Estimated by a model fitted to DFT

Within ML-HSE06, Au on Si's site next to interstitial Cr in 4H-SiC [P63mc] (remark: shallow levels aren't counted) is found to have a (+1/0) charge transition level above the VBM of 0.81 eV.